Estimated by a model fitted to DFT

Q: What does ML-estimated r2SCAN+rVV10 give for Na(110) on Ta-ended Ta2N(10−11) (ε-Fe2N structure) (remark: this method has passed no lab check, and failed one on pairs that react)?
A: The work of separation (WoS) is 1.6 J/m^2.

Task: estimate the ML-estimated r2SCAN+rVV10 result for the Fm-3m PbF2(111)/Pnma ThS2(001) interface.
Answer: work of interfacial separation 1.1 J/m^2